Estimated by a model fitted to DFT

Compound	Method	Remark	Work of separation (WoS) [J m⁻²]
tetragonal BaNb7O9 (001) deposited on tetragonal AlGaAs2 (100) [zincblende (110)]	ML-r²SCAN+rVV10	this method failed a lab check: work of separation	0.71
P213 FeSi(110) on Fm-3m CaTe(100)	ML-r²SCAN+rVV10	-	0.85
Fm-3m Al(100) on P63/mcm Sc5Si3(0001)	ML-r²SCAN+rVV10	-	2.46
cubic SrPd2 (110) deposited on perovskite CaSnO3 (100)	ML-r²SCAN+rVV10	this method failed a lab check: work of separation	1.97
fcc Ag (110) deposited on tetragonal CuAlSe2 (101)	ML-r²SCAN+rVV10	this method failed a lab check: work of separation	0.93
Pm-3m LuMg(100) on Fd-3m Ge(100)	ML-r²SCAN+rVV10	this method failed a lab check: work of separation	2.68
Fd-3m LaRh2(100) on I41/a SrWO4(001)	ML-r²SCAN+rVV10	this method failed a lab check: work of separation	1.14
monoclinic ZrTe3 (001) deposited on tetragonal CdSiAs2 (101)	ML-r²SCAN+rVV10	this method failed a lab check: work of separation	0.3